Values estimated by a neural network for possibly hypothetical materials

## MgZrN2 (R-3m), Li on Mg's site
ML-HSE results
remark: further charges may be stable
(0/-1) charge transition level above the VBM: 0.00 eV

## In0.1875Al0.25Ga0.5625As/Al0.1875Ga0.8125As0.75Sb0.25 heterostructure grown on Zn0.625Cd0.375S(001)
ML-HSE06 + spin-orbit coupling results
remark: this method failed a lab check
conduction band lineup (Al0.1875Ga0.8125As0.75Sb0.25 measured from In0.1875Al0.25Ga0.5625As): 0.11 eV